README: all listed values are machine-learned estimates of what the stated method would give and should not be cited as calculations or measurements. Some random noise has been added.

For a system consisting of a defect pair in TiO2 (P42/mnm) with O at an interstitial site next to an interstitial O atom, the ML-estimated HSE06 pair dissociation energy (energy needed to split the neutral pair into isolated neutral defects) is about 0.3 eV.
Method: ML-estimated HSE06; property: neutral-pair binding energy (positive when the pair is more stable than its separate neutral parts); structure: a defect pair in Si2N2O (Cmc21) with an interstitial Hf atom next to a single Ca atom replacing N; value: about 3.8 eV.
If ML-estimated r2SCAN is used for one Se atom in place of a host Si atom where Ta2B meets Si(001) (remark: an idealized interface), the resulting dopant segregation energy (best interface site relative to the semiconductor interior, negative if the interface is preferred) is -1.7 eV.
The ML-estimated r2SCAN+rVV10 prediction for the work of adhesion (energy per area to part the interface into relaxed surfaces, leaving the impurity where the energy is lower) of Zr(0001) deposited over 5.8 Mn atoms per square nanometre on rhombohedral trifluoride-type AlF3(11-20) (remark: this method failed a lab check: a work of adhesion's change between two substrates) is about 1.0 J/m2.
In this work, the interfacial segregation energy (energy at the preferred interface site, taking the semiconductor interior as zero) for HfZn2 (relaxed from COD 7221109) on Si(001) with a single Cl interstitial at the interface (remark: an idealized interface) at the ML-estimated r2SCAN level is -2.0 eV.
The ML-estimated HSE06 prediction for the defect binding energy (pair and separate parts all uncharged, positive means bound) of the Al interstitial and one Li atom in place of a host Y atom on neighbouring sites in bixbyite Y2O3 is about 7.70 eV.
Evaluating the film-substrate work of separation (including relaxation, with the impurity remaining on the surface where it is more stable) for the NiAl(110)-on-rock salt-type VC(001) interface carrying 0.43 ML of F (remark: this method has passed no lab check, and failed one on pairs that react) with ML-estimated r2SCAN+rVV10 gives about 0.6 J/m².
Here the association energy (energy released on pairing, with all species neutral) for Be at a site normally held by Y next to substitutional Ga on the Y site in Y2O3 (Ia-3) is given by ML-estimated HSE06 as 0.7 eV.
If you need the relaxed separation work (lower of the values for leaving the impurity on the film or on the substrate) for Ga(010) deposited over F at an areal density of 8.7 nm^-2 on molybdenum disilicide-type WSi2(001) (remark: not checked against measurements), ML-estimated r2SCAN gives 0.18 J/m².
The table lists the ML-estimated r2SCAN work of separation (relaxed separated slabs minus the joined interface, per unit area, with the impurity on its preferred side) for the CuAu(101)/SiC(11-20) (4H structure) boundary decorated with 7.5 atoms/nm² of N (remark: not checked against measurements) as about 0.8 J/m².
With ML-estimated HSE06, the association energy (energy released on pairing, with all species neutral) for the Li-on-Si substitution directly beside P occupying one Si site in SiC (F-43m) is 3.0 eV.
At the ML-estimated HSE06 level, the binding energy (drop in energy from two distant neutral defects to one neutral pair) for a single In atom replacing Si and one Ta atom in place of a host Si atom on neighbouring sites in Si (Fd-3m) is 1.99 eV.
System: a pair of adjacent defects in SiGe, ordered as zinc blende (the real alloy is random) comprising Na at a site normally held by Ge and Ga occupying one Ge site; functional: ML-estimated HSE06; neutral-pair binding energy (positive when the pair is more stable than its separate neutral parts): 1.1 eV.
Q: What is the ML-estimated r2SCAN minimum segregation energy (interface minus semiconductor interior, at the most favourable site) for interstitial Co at an interface site in the C49-TiSi2/Ge(110) stack (remark: an idealized interface)? A: -2.6 eV.
ML-estimated r2SCAN+rVV10 puts the work of separation for the Au(111)/Ta-ended ε-Fe2N-type Ta2N(10-11) stack with a sheet density of 5.6e14 S atoms per cm² between the layers (remark: this method has passed no lab check, and failed one on pairs that react) at 0.7 J/m2.
